{"formula": "AgSc₂O₂(OH)₄", "sg": "P1̄, no. 2", "xc": "ML-r2SCAN+rVV10", "bulk modulus [GPa]": 82}
{"formula": "As₅O₇", "sg": "C2/m, no. 12", "xc": "ML-r2SCAN, quasi-harmonic to first order", "α_V/3 at 300 K (r2SCAN) [ppm/K]": 20.3}
{"formula": "MgCdAs4", "sg": "P2221", "case": "Mg vacancy", "xc": "ML-HSE", "remark": "further charges may be stable", "(+/0) level relative to the valence band maximum [eV]": 0.30}
{"formula": "Bi₅MgPd₁₀Te₇", "sg": "Cm, no. 8", "case": "(111̄) surface plane", "xc": "an ML model of the study of adsorption in HSE06 (starting from r2SCAN's structures)", "ΔE_H* (HSE06) [eV]": 0.05}
{"formula": "BaZn₂(PO₄)₂", "sg": "P2₁/c, no. 14", "case": "Nd_Ba, at the chemical potential limit most favorable to the defect", "xc": "ML-r2SCAN with HSE06 band edges", "remark": "further charges may be stable", "energy of defect formation with the Fermi level at the gap centre [eV]": 0.26}
{"formula": "PaH₁₂C₈O₆", "sg": "P1̄, no. 2", "xc": "ML-r2SCAN and r2SCAN+rVV10", "static dielectric constant κ": 4.65}
{"formula": "bilayer Nb2NiSe4", "xc": "ML-r2SCAN+rVV10", "remark": "this method failed a lab check", "work of adhesion (W_ad) [J/m^2]": 0.377}
{"formula": "NaBiSiS4", "sg": "Cm", "xc": "ML-r2SCAN and r2SCAN+rVV10", "static dielectric constant κ": 22.5}
{"formula": "Sb(0001)/Ca-terminated CaZrO₃(010)", "xc": "ML-r2SCAN+rVV10", "remark": "this method failed a lab check", "separation work [J/m^2]": 0.37}
{"formula": "Al0.4375Ga0.5625As/ZnSe on Si0.75Ge0.25(001)", "xc": "ML-HSE06 + SOC", "remark": "this method failed a lab check", "valence band offset (first layer relative to the second layer) [eV]": 0.75}
{"formula": "MgHf₄Rh₅", "sg": "P4/mmm, no. 123", "case": "Hf_Rh + Rh_Hf antisite pair, charge: 0", "xc": "ML-r²SCAN", "E_f (close antisite pair) [eV]": 1.93}
{"formula": "amorphous Ir62Al38 oxide", "xc": "ML-r2SCAN with HSE06's shift", "remark": "a learned potential made the glass; this method failed a lab check", "predicted Tauc bandgap E_g [eV]": 3.89}
{"formula": "iridium", "sg": "Fm3̄m, no. 225", "case": "isolated Ga solute atom", "xc": "ML-r²SCAN", "dissolution energy from the elemental solute [eV]": -0.46}
{"formula": "ThZrTe₆", "sg": "Pm, no. 6", "case": "Te interstitial migration, path: the easiest", "xc": "ML-r2SCAN+rVV10 on a learned potential's paths", "migration energy [eV]": 0.32}
{"formula": "AlGaIrSe₄", "sg": "Cccm, no. 66", "xc": "ML-r2SCAN+rVV10", "predicted VBM–CBM gap [eV]": 0.00}
{"formula": "HfCdB", "sg": "P3̄m1, no. 164", "xc": "ML-r2SCAN+rVV10", "modulus of elasticity in shear [GPa]": 74}
{"formula": "Hf₂Si/InAs(100) Schottky contact", "xc": "ML-r2SCAN with HSE06 band edges", "remark": "this method failed a lab check", "Schottky barrier Φ_n [eV]": -0.37}
{"formula": "Fm-3m PbS(110) on P2/c InTaO4(11-1)", "xc": "ML-r2SCAN+rVV10", "remark": "this method failed a lab check", "ideal work of separation (W_sep) [J/m^2]": 0.66}
{"formula": "Ga(010)/NaTaO₃(010)", "xc": "ML-r2SCAN+rVV10", "remark": "this method failed a lab check", "separation work [J/m^2]": 0.58}
{"formula": "GaTiN₂", "sg": "P2/m, no. 10", "case": "(151) surface plane, from the bulk band edges", "xc": "ML-HSE", "E_vac − E_VBM [eV]": 4.43}
{"formula": "V₂ZnC MAX phase", "case": "(202̄1) surface plane", "xc": "ML-RPBE", "ΔE_O (RPBE) [eV]": -2.05}
{"formula": "amorphous Ta68Ge32 oxide", "xc": "ML-r2SCAN+rVV10", "remark": "a learned potential made the glass", "elastic modulus (E) [GPa]": 81}
{"formula": "Be3CoS4", "sg": "Pmc21", "case": "(010) surface", "xc": "ML-RPBE", "ΔE_O (RPBE) [eV]": 1.30}
{"formula": "Ca₅AuPt₄", "sg": "P4/mmm, no. 123", "xc": "ML-r²SCAN", "Drude plasma frequency [eV]": 4.56}
{"formula": "a-In₆₅Ge₈S₂₇ (at.%)", "xc": "ML-r2SCAN+rVV10", "remark": "a learned potential made the glass", "density [g/cm^3]": 5.76}
{"formula": "I4/mmm MoSi₂(001) deposited on Ia3̄ Dy₂O₃(110)", "xc": "ML-r2SCAN+rVV10 with HSE06 band edges", "remark": "this method failed a lab check; 4f levels left out", "Schottky barrier Φ_n [eV]": 1.64}
{"formula": "CaZnS₂", "sg": "P4̄m2, no. 115", "case": "Zn_S", "xc": "ML-r2SCAN with HSE06 band edges", "remark": "further charges may be stable", "(0/−) level relative to the valence band maximum [eV]": 3.00}
{"formula": "a-(ZnO)₀.₅(SnO₂)₀.₃₆(HfO₂)₀.₁₄", "xc": "ML-r2SCAN+rVV10", "remark": "a learned potential made the glass", "elastic modulus (E) [GPa]": 118}
{"formula": "a-(Ta₂O₅)₀.₆₆₄(ZrO₂)₀.₁₉(Al₂O₃)₀.₀₆(SiO₂)₀.₀₈₆", "xc": "ML-r2SCAN with HSE06's shift", "remark": "a learned potential made the glass; this method failed a lab check", "predicted Tauc bandgap E_g [eV]": 4.75}
{"formula": "Mo(110) on Al-ended Nb2AlC(0001) (211 MAX structure)", "xc": "ML-r2SCAN+rVV10", "remark": "this method failed a lab check", "separation work [J/m^2]": 4.45}
{"formula": "NbOF3", "sg": "Cmcm", "case": "Mn on Nb's site", "xc": "ML-r2SCAN+rVV10 with HSE06 band edges", "remark": "further charges may be stable", "(0/−) level relative to the valence band maximum [eV]": 2.02}
{"formula": "AgCuAl2S4", "sg": "I-4", "xc": "ML-r²SCAN", "predicted VBM–CBM gap [eV]": 2.15}